Learned estimates of DFT results for known or invented materials:

1. BaSc2Se4 (space group Pmmn), Gd on Ba's site: ML-DFT-HSE06 (remark: further charges may be stable; 4f levels left out) (0/-1) thermodynamic transition level above the valence band edge 2.17 eV
2. AgIn2AsS2 (space group I-4m2), P on S's site: ML-r²SCAN+rVV10 with HSE06 band edges (remark: further charges may be stable) (0/-1) thermodynamic transition level above the valence band edge 0.67 eV
3. monoclinic ZnWO$_4$, tantalum incorporated on the tungsten sublattice: ML-r²SCAN with HSE06 band edges (remark: further charges may be stable) (0/-1) thermodynamic transition level above the valence band edge 0.90 eV
4. BaGa(BO3)F2 (space group P63/m), Mg on Ga's site: ML-DFT-HSE06 (remark: further charges may be stable) (0/-1) thermodynamic transition level above the valence band edge 1.08 eV